Estimates, from a fitted model

For each compound: ML-estimated fundamental band gap [eV]; ML-estimated fusion temperature [kelvins]; ML-estimated Debye temperature Θ_D [K]; ML-estimated polycrystalline bulk modulus [GPa]
CsCe1.7Pr0.3Ag3Te5 0.95, 1300, 154, 31
AgB₃P₂S₁₀ 2.77, 790, 247, 21
Tl4YFeS5 1.19, 1000, 169, 34
SiH₁₂B₄S₃ 5.50, 390, 274, 10
Ga₁.₉₈Ge₀.₀₂O₃ (C2/m) 4.84, 2000, 561, 180
In0.21Ga0.6As0.4P0.79 1.39, 1100, 322, 66
Na₀.₅GePb₁.₅₇₅Ba₀.₁₇₅S₄ 2.10, 1000, 199, 32
CuIn0.06Bi0.94PdSe3 0.58, 930, 180, 46
RbP 1.31, 900, 187, 19
Ag₅PSe₀.₈S₃.₂Cl₂ 2.42, 820, 160, 37
Ni0.8Cu0.2Ga2S4 1.45, 1300, 288, 47
AlBe₃Cs₇F₁₆ 9.12, 910, 219, 27
MnCsF₈ 2.37, 390, 183, 14
Cs₃.₇₅Li₀.₂₅PbI₆ 3.22, 810, 95.5, 10
GeGa3Ag3Se8 1.87, 1000, 200, 42
SmIn2AgO6 1.86, 1700, 370, 150
La₃AsBr₂O₅ 4.12, 1600, 277, 69
Ba₂ZnCu₂Se₂O₂ 2.17, 1500, 252, 67
Si0.18Sn0.82 (Fd-3m) 0.31, 670, 237, 52
Fe₂S₀.₁₂O₂.₈₈ 1.67, 1600, 514, 180
ZnSm₂Rb₂Cl₁₀ 5.57, 860, 181, 20
ZnSiAg2Te4 1.60, 1000, 179, 43
CuBr₀.₈F₀.₂ 2.86, 770, 163, 42
MgCu2Te4Ge 0.98, 980, 218, 50